ML-r2SCAN+rVV10 gives Tl4Ag3AuTi2Te8(1 1 0) surface (P222) a surface energy of 0.32 J/m2.
ML-r²SCAN gives Ge in the Cu matrix (T = 450 K) a free energy of segregation to grain boundaries of -0.40 eV.
ML-r2SCAN+rVV10 gives a-HfO2-Y2O3-ZrO2 (molar ratio 83.5:9.9:6.6) (remark: a learned potential made the glass) a formation energy of -3.77 eV/atom.
ML-r2SCAN+rVV10 with HSE06 band edges gives the Cr(110)/monolayer PtSe2 contact (remark: this method failed a lab check) an electron barrier of 1.24 eV.
ML-r2SCAN with hybrid band edges gives amorphous Hf2Tb2O7 on 4H-SiC (remark: a learned potential made the glass; this method failed a lab check; 4f levels left out) an electron barrier of 0.43 eV.
ML-r²SCAN gives amorphous SiO2/HfO2 with a mixed-oxide dipole layer (75% La, 25% Sc) (remark: a learned potential made the glass; this method failed a lab check; the HfO2 is largely crystalline) a threshold shift of -0.540 V.
ML-r2SCAN with HSE06 band edges predicts that interstitial H in CaO (Fm-3m) (in the growth that favours it most) (remark: further charges may be stable) has a formation energy with Fermi level in mid gap of 1.73 eV.
ML-HSE06 predicts that a-La0.67Al0.33O1.35N0.1 (remark: a learned potential made the glass) has a predicted gap with tail states of 4.23 eV.
ML-r²SCAN gives TlIrS3(1 0 1) surface (Pnma) (from the bulk band edges) an ionization energy of 4.77 eV.
ML-r2SCAN+rVV10 gives BaBiSbTe (R3m) a mean electron effective mass of 0.166 m_e.
ML-QSGW gives SrAg3GaSe4 (P4_2/mmc) a predicted band gap of 1.39 eV.
ML-r2SCAN and r2SCAN+rVV10 gives In2TeSe4 (I4/m) a static dielectric constant of 19.1.
ML-HSE06 predicts that Lu16Pu3Cr3In6O46 (P2_1) has an electronic permittivity of 4.40.
ML-r²SCAN gives Ta3Ge4Ir3Pt3 (P3m1) a shear modulus of 67 GPa.
ML-r2SCAN+rVV10 predicts that C22H32SrN12O10 (P-1) has a hole mass of 14.8 m_e.
ML-r2SCAN+rVV10 with HSE06 band edges predicts that P6422 TaSi2(0001) on R3m MoS2(0001) (remark: this method failed a lab check) has an electron barrier of 0.46 eV.